Estimates, from a fitted model

Each compound, then its ML-estimated volume per atom [Å³]
Hg2H4C5SOCl | 14.23
calcium magnesium lithium hydride CaMgLiH4 | 11.42
Hf3Zn3Bi8SO20 | 14.63
ZrBeGe | 15.06
Cu4Si4Ti5 (I4/m, No. 87) | 14.07
Ru0.77Pt0.23 | 13.89
SrAs2O6 | 12.37
Rb2Zn2S3O12 | 14.54
InH5Se2O8 | 11.43
NiSe1.95Te0.05 | 17.99
strontium zirconium nitride SrZrN | 20.8
SbSe | 27.4
CLa2RuO6 | 13.01
NiH2CO3 | 9.79
Ni0.92Cu0.08C6H4O2Cl2 (Pnma) | 13.00
TmH3C3O6 | 10.08